a-Ti<sub>0.5</sub>Y<sub>0.29</sub>Ta<sub>0.21</sub>O<sub>1.96</sub> / ML-HSE06 hybrid DFT (remark: a learned potential made the glass) / estimated E<sub>g</sub> including tail states 4.3 eV